Estimates, from a fitted model

# ML-estimated atomic volume [Å³/atom]; ML-estimated polycrystalline bulk modulus [GPa]; ML-estimated characteristic Debye temperature [kelvin]; ML-estimated highest optical phonon frequency [cm⁻¹]
CaNiPb₄ | 25.1, 49.7, 152, 174
Ba₃Ca₂Si₂N₆ | 16.97, 86, 343, 907
LaSb₀.₈P₀.₂ | 32.7, 65, 239, 207
Yb2MgSc12Ge2C9 | 15.60, 118, 501, 599
Ba₃Ta₂NiSe₉ | 26.4, 45.3, 192, 273
Li₃ErGe₂O₇ | 11.64, 88, 472, 856
Ge2H2O3 | 13.27, 17.7, 281, 2121
Gd0.1Tb0.9P | 23.1, 93, 344, 292